Cs₂K₂Sn₃S₇ (space group Pc) / ML-r2SCAN+rVV10 / elastic shear modulus: 8.1 GPa
LiNb3O5F6 (space group C2/c) / ML-r2SCAN meta-GGA / bulk modulus B: 56 GPa